Neural-network predictions for possibly hypothetical materials (not calculations).

With ML-RPBE, we obtain for the (10-11) surface plane of intermetallic MnPd8 (space group P-31m) a DFT-RPBE adsorption energy E_ads of H of -0.37 eV. With an ML model of the study of adsorption in HSE06+D4 (starting from r2SCAN's structures), we obtain for the (010) surface of ScB (space group Cmcm) a ΔE_ads(OH) at the HSE06-D4 level of -2.30 eV. With an ML model of the study of adsorption in HSE06 (starting from r2SCAN's structures), we obtain for the (10-10) surface plane of magnesium beryllium oxide MgBe3O4 (space group P-62c) an adsorption energy E_ads of NH3 calculated with the HSE06 hybrid functional of -1.11 eV. Calculations on the (010) surface plane of lithium barium lanthanum selenide LiBaLaSe3 (space group Cmcm) with an ML model of the study of adsorption in HSE06 (starting from r2SCAN's structures) yield an adsorption energy E_ads of CO calculated with the HSE06 hybrid functional of -0.20 eV. With ML-RPBE, we obtain for the (112) surface of HoCr4Ga8 (space group I4/mmm) a RPBE adsorption energy of OOH of 2.52 eV. Calculations on the (110) surface plane of intermetallic Co2Ni5In (space group I4/mmm) with ML-RPBE yield a DFT-RPBE adsorption energy E_ads of H of -0.47 eV. Calculations on the (10-10) surface plane of Ni6GeO (space group P-31c) with ML-r²SCAN yield an E_ad of N using r²SCAN of -0.27 eV. With ML-r²SCAN, we obtain for the (130) surface plane of nickel indium niobium sulfide NiInNbS3 (space group Cmcm) an E_ad of H using r²SCAN of -0.03 eV. Calculations on the (010) surface of YRuH4 (space group Cmcm) with ML-RPBE yield a DFT-RPBE adsorption energy E_ads of H of 0.44 eV. Calculations on the (010) surface of MgNb2Ga5 (space group Fmm2) with ML-r²SCAN yield an E_ad of H using r²SCAN of -0.38 eV. Calculations on the (111) surface plane of zirconium iridium carbide Zr2Ir6C (space group Fm-3m) with ML-RPBE yield a RPBE adsorption energy of CO of -1.82 eV. Calculations on the (100) surface of InNb2S4 (space group Imm2) with an ML model of the study of adsorption in HSE06+D4 (starting from r2SCAN's structures) yield a HSE06-D4 E_ad of F of 0.22 eV. With an ML model of the study of adsorption in HSE06 (starting from r2SCAN's structures), we obtain for the (001) surface plane of intermetallic TiAg2Al5 (space group P4/nmm) an adsorption energy E_ads of CO calculated with the HSE06 hybrid functional of -0.54 eV. With ML-BEEF-vdW, on RPBE's structures, we obtain for the (001) surface plane of SrCu3NiBS8 (space group P4mm) an adsorption energy ΔE_S calculated with the BEEF-vdW functional of 0.15 eV. Calculations on the (11-20) surface of AgBiSe2 (space group P3m1) with an ML model of the study of adsorption in HSE06 (starting from r2SCAN's structures) yield a S adsorption energy (HSE06) of 0.70 eV. Calculations on the (131) surface plane of molybdenum boride Mo2B3 (space group Cmcm) with ML-r²SCAN yield a H2O adsorption energy (r2SCAN) of -0.74 eV. With an ML model of the study of adsorption in HSE06 (starting from r2SCAN's structures), we obtain for the (11-20) surface of ZnS (space group P63mc) a Cl adsorption energy (HSE06) of 0.91 eV. With ML-RPBE, we obtain for the (001) surface plane of rhodium cobalt arsenide RhCoAs (space group P4/nmm) a DFT-RPBE adsorption energy E_ads of S of -1.01 eV. Calculations on the (001) surface plane of intermetallic NiRu2Pt8 (space group C2/m) with an ML model of the study of adsorption in HSE06+D4 (starting from r2SCAN's structures) yield a HSE06-D4 E_ad of H of -0.64 eV. With ML-RPBE, we obtain for the (107) surface plane of cesium magnesium arsenide CsMgAs (space group P4/nmm) a DFT-RPBE adsorption energy E_ads of O of 0.15 eV. With ML-RPBE, we obtain for the (10-10) surface plane of SrBi3Sb9Pd4 (space group P-3m1) a DFT-RPBE adsorption energy E_ads of N of 1.38 eV. Calculations on the (010) surface of ZrB2C3 (space group Immm) with ML-RPBE yield a RPBE adsorption energy of CO of -0.84 eV. Calculations on the (112) surface plane of magnesium zirconium titanium carbide MgZrTi2C (space group P4/mmm) with ML-RPBE yield a DFT-RPBE adsorption energy E_ads of H of -1.02 eV. Calculations on the (110) surface of Li2CoSc (space group F-43m) with ML-RPBE yield a RPBE adsorption energy of OH of -1.93 eV.